ML-r²SCAN+rVV10 with HSE06 band edges predicts that orthorhombic InSbS3 (001) with a cubic strontium telluride (100) overlayer has a barrier height for holes going from SrTe to InSbS3 of 1.5 eV.